ML-DFT (r2SCAN) predicts that GdB6 on diamond(111) has an interfacial energy of 3.3 J m-2. ML-r2SCAN with HSE06 band edges gives the TiC/AlGaAs2(001) contact (remark: this method failed a lab check) a Schottky barrier to the conduction band of 0.7 eV. ML-r2SCAN, quasi-harmonic to first order gives Y8Al2ReO17 (space group Cmc21) a mean linear thermal expansion coefficient at 300 K from r2SCAN of 7 ppm/K. an ML model of a learned potential predicts that non-crystalline Al27.9Si13.7O36.8N21.6 has a ρ of 2.9 g/cc. ML-r2SCAN+rVV10 gives non-crystalline Zn39.5Ga6.7Hf1.4O52.4 (remark: a learned potential made the glass) an energy of formation of -1.7 eV/atom. ML-r2SCAN+rVV10 gives K(110) bonded to CaMoO4(112) (scheelite structure) (remark: this method failed a lab check) a work of separation of 0.7 J m-2. ML-r2SCAN+rVV10 predicts that body-centered cubic W(110) with a monoclinic Gd3BiO3(001) overlayer (remark: this method failed a lab check) has a work of separation of 2.2 J m-2. ML-DFT (r2SCAN) predicts that Ta4P3Au2 (space group P-3m1) has a plasma energy of 3.6 eV. ML-r2SCAN+rVV10 predicts that amorphous Cu44Ta29Zr14B13 oxynitride with 49% N (remark: a learned potential made the glass) has an elastic modulus (E) of 108 GPa. ML-r2SCAN+rVV10 gives non-crystalline Hf20.2Zr8.9Al5.1O65.8 (remark: a learned potential made the glass) an elastic modulus (E) of 148 GPa. ML-r2SCAN+rVV10 with HSE06 band edges predicts that I4/mmm Sr3Ti2O7(001) on Pnma LaLuO3(100), fit 2 has a valence band discontinuity ΔEv (positive if higher in Sr3Ti2O7) of 0.3 eV. ML-HSE06 + SOC gives the In0.0625Ga0.9375As/In0.125Ga0.875As0.8125P0.1875 heterojunction, coherently strained to (001)-oriented GaAs (remark: this method failed a lab check) a conduction band discontinuity ΔEc (positive if higher in In0.125Ga0.875As0.8125P0.1875) of 0.0 eV.